crystal  functional  remark  energy of formation (E_form) [eV atom⁻¹]
amorphous Si0.54Al0.46O0.998N0.514  ML-r²SCAN  a learned potential made the glass  -2.29